According to an ML model of a dielectric-dependent hybrid + SOC, the SrHfO$_3$/Ba$_x$Pb$_{1-x}$SnO$_3$ (x = 0.5) interface, (001) orientation, at the in-plane lattice constant of KTaO$_3$ (remark: this method failed a lab check) has a CBO (Ba$_{0.5}$Pb$_{0.5}$SnO$_3$ relative to SrHfO$_3$) of -2.6 eV.

At the ML-hybrid DFT (HSE06) level, K$_{15}$InBr$_{10}$Cl$_{12}$ [P6$_3$/mmc] shows a predicted band gap of 3.5 eV.

According to ML-DFT (r2SCAN), amorphous Ti-doped SiO$_2$ (4 cation % Ti) (remark: a learned potential made the glass) has a predicted band gap including tail states of 4.4 eV.

At the ML-DFT (r2SCAN) level, the (110) surface of Hf$_2$CdAg$_4$HgS$_8$ [Cc] shows a ΔE_H* (r2SCAN) of 0.7 eV.

According to ML-DFT (r2SCAN), Mg$_3$Ag$_2$In [Cmmm] has a free-carrier plasma frequency of 7.3 eV.

According to ML-DFT (r2SCAN), ZrV$_6$Ga$_6$ [Immm] has a free-carrier plasma frequency of 2.5 eV.

At the ML-r²SCAN+rVV10 level, amorphous Al60Si32B8 oxynitride with 47% N (remark: a learned potential made the glass) shows a density (d) of 2.9 g/cm³.

At the ML-r²SCAN with HSE06 band edges level, CaAu5 on SiGe(001) (remark: this method failed a lab check) shows a Schottky barrier Φ$_n$ of 0.6 eV.